Surrogate-model predictions

CrB-type TaB(001) deposited on tetragonal BAsO4(100) / ML-predicted r2SCAN+rVV10 (remark: this method failed a lab check: work of separation) / work of separation 2.98 J/m²
fcc Rh(111) deposited on rhombohedral AlF3(0001) / ML-predicted r2SCAN+rVV10 (remark: this method failed a lab check: work of separation) / work of separation 0.41 J/m²
tetragonal Pt3Ge(112) deposited on AlB2-type ThNi2(10-11) / ML-predicted r2SCAN+rVV10 / work of separation 3.9 J/m²
cubic Yb(100) deposited on cubic FeNi3(110) / ML-predicted r2SCAN+rVV10 / work of separation 2.84 J/m²
cubic ZrRu(111) deposited on tetragonal WSi2(110) / ML-predicted r2SCAN+rVV10 / work of separation 4.85 J/m²
monoclinic MoO2(10-1) deposited on rhombohedral SbI3(10-11) / ML-predicted r2SCAN+rVV10 (remark: this method failed a lab check: work of separation) / work of separation 0.29 J/m²
P63/mcm Hf5Si3(10-10) on Fd-3m YIr2(110) / ML-predicted r2SCAN+rVV10 / work of separation 6.09 J/m²
rutile IrO2(101) deposited on hexagonal PrBr3(10-10) / ML-predicted r2SCAN+rVV10 (remark: this method failed a lab check: work of separation) / work of separation 0.84 J/m²
orthorhombic SrNbO3(100) deposited on tetragonal CoPt(100) / ML-predicted r2SCAN+rVV10 / work of separation 2.92 J/m²
orthorhombic Ru2Si(010) deposited on orthorhombic Ag2BaSnS4(100) / ML-predicted r2SCAN+rVV10 (remark: this method failed a lab check: work of separation) / work of separation 1.94 J/m²
tetragonal Mo5Si3(101) deposited on fcc Al(111) / ML-predicted r2SCAN+rVV10 / work of separation 3.38 J/m²
tetragonal Sn(100) deposited on hexagonal MoC(10-10) / ML-predicted r2SCAN+rVV10 / work of separation 2 J/m²
orthorhombic SrSnO3(010) deposited on orthorhombic PdSe2(001) / ML-predicted r2SCAN+rVV10 / work of separation 0.67 J/m²
interface between Ru(0001) and RhSi(110) / ML-predicted r2SCAN+rVV10 (remark: this method has passed no lab check, and failed one on pairs that react) / work of separation 4.09 J/m²
AuCu3-type TmIn3(110) deposited on tetragonal TaP(001) / ML-predicted r2SCAN+rVV10 / work of separation 3.36 J/m²
rhombohedral NiS(10-11) deposited on P-AuBr(001) / ML-predicted r2SCAN+rVV10 (remark: this method failed a lab check: work of separation) / work of separation 0.24 J/m²